Yes — the room-temperature ML-estimated highest Γ-point phonon frequency of ZrSnSe is 28.7 meV.

Yes — the room-temperature ML-estimated enthalpy of formation ΔH_f of Gd2Te2S is -1.90 eV/atom.

Yes — the room-temperature ML-estimated Debye temperature Θ_D of HoAlCo₂ is 340 K.

Yes — the room-temperature ML-estimated optical dielectric constant of RbH4NF2 is 1.69.